crystal, functional, remark, electron barrier [eV]
YTe/O-terminated diamond(100) Schottky contact, ML-r2SCAN with HSE06 band edges, this method failed a lab check, 3.5
PdSb2/InAlAs2(001) Schottky contact, ML-r2SCAN with HSE06 band edges, this method failed a lab check, 0.8
ZrTe3/AlGaN2(10-10) Schottky contact, ML-r2SCAN with HSE06 band edges, this method failed a lab check, 1.8
Nb3Pb/AlGaN2(10-10) Schottky contact, ML-r2SCAN with HSE06 band edges, this method failed a lab check, 1.8